Estimated by a model fitted to DFT

At the estimated r²SCAN+rVV10 level, tetragonal HfO2(001)/orthorhombic SrZrO3(010) shows a separation work of 1.73 J/m2.